At the ML-r²SCAN+rVV10 with HSE06 band edges level, monolayer PtTe2 on ZrSiSe (remark: this method failed a lab check) shows an electron Schottky barrier of 0.92 eV.